Machine-learning estimates, not calculations

| compound | functional | remark | W_sep [J m-2] |
|---|---|---|---|
| niobium(100)/niobium phosphide (001) interface | ML-r2SCAN+rVV10 | - | 6.1 |
| hafnium diboride (11-20)/strontium oxide (100) interface | ML-r2SCAN+rVV10 | this method failed a lab check: work of separation | 1.94 |
| niobium(111)/indium antimonide (111)A interface | ML-r2SCAN+rVV10 | this method failed a lab check: work of separation | 2.72 |
| molybdenum disilicide (001)/palladium diantimonide (100) interface | ML-r2SCAN+rVV10 | - | 1.78 |
| nickel bromide (0001)/iron diselenide (010) interface | ML-r2SCAN+rVV10 | - | 0.25 |
| Ba2Nb5O9(001)/tin(110) interface | ML-r2SCAN+rVV10 | - | 1.03 |
| LaPt2(111)/potassium peroxide (111) interface | ML-r2SCAN+rVV10 | this method failed a lab check: work of separation | 0.97 |
| titanium(10-10)/gold(I) iodide (001) interface | ML-r2SCAN+rVV10 | this method failed a lab check: work of separation | 1.66 |
| P-3m1 PtSe2(0001) on P-3m1 SrMg2As2(0001) | ML-r2SCAN+rVV10 | this method failed a lab check: work of separation | 0.53 |
| palladium monotelluride (10-11)/zinc(0001) interface | ML-r2SCAN+rVV10 | - | 1.41 |
| Pd3S(111)/calcium selenide (100) interface | ML-r2SCAN+rVV10 | this method failed a lab check: work of separation | 1.26 |
| beryllium(0001) deposited on FeB-type titanium monosilicide (110) | ML-r2SCAN+rVV10 | this method has passed no lab check, and failed one on pairs that react | 2.46 |